monoclinic TlZnAlF6 (space group C2); ML-r2SCAN+U; estimated band gap with spin-orbit coupling 5.28 eV
monoclinic Sn5Mn2 (space group C2/m); ML-r2SCAN meta-GGA; estimated band gap with spin-orbit coupling 0.00 eV
monoclinic MgCu2Au8 (space group C2/m); ML-r2SCAN meta-GGA; estimated band gap with spin-orbit coupling 0.00 eV
PdBr (space group R-3m); ML-r2SCAN+rVV10; estimated band gap with spin-orbit coupling 0.03 eV
Y4W2O3C3 (space group C2/c); ML-r2SCAN meta-GGA; estimated band gap with spin-orbit coupling 0.01 eV
orthorhombic RbTlPdBr4 (space group Pmmm); ML-r2SCAN+rVV10; estimated band gap with spin-orbit coupling 1.15 eV
monoclinic MgIn7Cu7Pd38Au23 (space group C2/m); ML-r2SCAN meta-GGA; estimated band gap with spin-orbit coupling 0.00 eV
K2MnUO6 (space group Fm-3m); ML-r2SCAN+U; estimated band gap with spin-orbit coupling 1.38 eV
monoclinic GaTiSe3 (space group P21/m); ML-HSE06 hybrid DFT; estimated band gap with spin-orbit coupling 0.96 eV
Ba7Tl7ZnBi7P2 (space group P-1); ML-r2SCAN+rVV10; estimated band gap with spin-orbit coupling 0.08 eV
tetragonal KScCl2F2 (space group P4/mmm); ML-HSE06 hybrid DFT; estimated band gap with spin-orbit coupling 5.95 eV
triclinic Se2H20MgN6O12S2 (space group P-1); ML-HSE06 hybrid DFT; estimated band gap with spin-orbit coupling 6.23 eV
triclinic Sc6WO12 (space group P-1); ML-r2SCANh; estimated band gap with spin-orbit coupling 4.34 eV
tetragonal La2AgPt4As3 (space group P-4m2); ML-r2SCAN meta-GGA; estimated band gap with spin-orbit coupling 0.00 eV
RhIrZnGe (space group Cmcm); ML-r2SCAN meta-GGA; estimated band gap with spin-orbit coupling 0.00 eV
rhombohedral PdHf3S8 (space group R-3m); ML-r2SCAN+rVV10; estimated band gap with spin-orbit coupling 0.38 eV